Surrogate-model predictions

compound; functional; remark; result
film of cubic ZrMo₂ (111) on hexagonal Mg (0001); ML-estimated r²SCAN+rVV10; -; separation work 3.24 J m-2
Pnma NiSi(001) on I4/mmm Ca4P2O(001); ML-estimated r²SCAN+rVV10; this method failed a lab check: work of separation; separation work 1.45 J m-2
R3c BiAlO3(11-20) on Fm-3m BaF2(110); ML-estimated r²SCAN+rVV10; -; separation work 0.79 J m-2
Fm-3m Pt(110) on P4mm BaTiO3(110); ML-estimated r²SCAN+rVV10; this method failed a lab check: work of separation; separation work 1.64 J m-2
film of tetragonal CuAl₂ (211) on orthorhombic Cu₂GeTe₃ (121); ML-estimated r²SCAN+rVV10; -; separation work 1.27 J m-2
film of cubic PdCu₃ (110) on monoclinic YTaO₄ (001); ML-estimated r²SCAN+rVV10; this method failed a lab check: work of separation; separation work 1.16 J m-2
film of C15 LuIr₂ (110) on rutile IrO₂ (110); ML-estimated r²SCAN+rVV10; -; separation work 3.45 J m-2
film of tetragonal MnGa (001) on orthorhombic Sr₂Ge (001); ML-estimated r²SCAN+rVV10; this method failed a lab check: work of separation; separation work 1.66 J m-2
film of cubic TmAu (110) on hcp Os (101̄1); ML-estimated r²SCAN+rVV10; -; separation work 4.03 J m-2
I4/mmm Li2CN2(100) on P42/mnm SnO2(110); ML-estimated r²SCAN+rVV10; -; separation work 1.17 J m-2
C2/c Li3TaO4(001) on I-42m Cu2ZnSiTe4(001); ML-estimated r²SCAN+rVV10; -; separation work 0.68 J m-2
film of orthorhombic SrRuO₃ (100) on trigonal Co₂AlSi₂ (112̄0); ML-estimated r²SCAN+rVV10; -; separation work 2.17 J m-2
film of cubic CuCl (100) on c-BN (100); ML-estimated r²SCAN+rVV10; -; separation work 1.22 J m-2
Ir (111)/TiAl-terminated Ti₃AlC (001); ML-estimated r²SCAN+rVV10; this method has passed no lab check, and failed one on pairs that react; ideal work of separation (W_sep) 4.76 J m-2
film of η′-Cu₆Sn₅ (100) on cubic BaZrO₃ (110); ML-estimated r²SCAN+rVV10; this method failed a lab check: work of separation; separation work 0.92 J m-2
In (101)/Ti-terminated Ti₂AlC (0001); ML-estimated r²SCAN+rVV10; this method has passed no lab check, and failed one on pairs that react; ideal work of separation (W_sep) 3.16 J m-2
film of orthorhombic GeSe (100) on MoSi2-type OsAl₂ (101); ML-estimated r²SCAN+rVV10; -; separation work 1.79 J m-2
film of bcc Na (110) on rhombohedral RbLaSe₂ (0001); ML-estimated r²SCAN+rVV10; this method failed a lab check: work of separation; separation work 0.38 J m-2
Fm-3m Ir2P(111) on P-62m TaN(10-10); ML-estimated r²SCAN+rVV10; -; separation work 3.8 J m-2
film of MAX-phase Zr₂InN (0001) on cubic GaAs (110); ML-estimated r²SCAN+rVV10; this method failed a lab check: work of separation; separation work 2.86 J m-2
film of orthorhombic AlO₂H (100) on orthorhombic BaZnOS (010); ML-estimated r²SCAN+rVV10; -; separation work 0.36 J m-2
Pm-3m HoTl(100) on I-42m Cu2WS4(001); ML-estimated r²SCAN+rVV10; this method failed a lab check: work of separation; separation work 2.17 J m-2
film of orthorhombic CaSO₄ (010) on rhombohedral BaNiF₆ (101̄0); ML-estimated r²SCAN+rVV10; -; separation work 0.59 J m-2
Pm-3m BaSnO3(110) on C2/m AlWO4(20-1); ML-estimated r²SCAN+rVV10; -; separation work 0.8 J m-2
Pa-3 CuS2(110) on P63/mmc Nb4AlC3(0001); ML-estimated r²SCAN+rVV10; -; separation work 4.33 J m-2
film of pyrite-type RuSe₂ (100) on monoclinic NdSe₂ (100); ML-estimated r²SCAN+rVV10; -; separation work 1.14 J m-2
Pnma ZrPtGe(001) on P4/nmm LaOCl(001); ML-estimated r²SCAN+rVV10; this method failed a lab check: work of separation; separation work 0.66 J m-2
film of hexagonal TaSi₂ (101̄0) on orthorhombic Pd₂B (010); ML-estimated r²SCAN+rVV10; -; separation work 3.51 J m-2
film of fluorite-type PrH₂ (110) on orthorhombic BaSiO₃ (001); ML-estimated r²SCAN+rVV10; this method failed a lab check: work of separation; separation work 0.84 J m-2
film of orthorhombic ZrSi (010) on zinc-blende ZnTe (110); ML-estimated r²SCAN+rVV10; this method failed a lab check: work of separation; separation work 0.68 J m-2
film of rock-salt NdSb (100) on tetragonal CaO₂ (001); ML-estimated r²SCAN+rVV10; this method failed a lab check: work of separation; separation work 3.9 J m-2
film of WC-type MoP (101̄0) on rock-salt TbAs (100); ML-estimated r²SCAN+rVV10; -; separation work 1.35 J m-2